Learned estimates of DFT results for real and hypothetical materials (not simulated directly).

Calculations on the LiSrMgAlS4 (010) surface [Pc] with ML-r²SCAN yield a valence band maximum below the vacuum level of 5.85 eV.
With ML-GGA-PBEsol, we obtain for Cu5Ge [Cmmm] a bulk resistivity at room temperature of 5.1 μΩ-cm.
With ML-r²SCAN+rVV10, we obtain for Cs3KAg2P2 [Pm] an electron effective mass of 0.42 m_0.
Calculations on Al5Cu4IrPd6 [Fm-3m] with ML-r²SCAN yield a compression modulus of 176 GPa.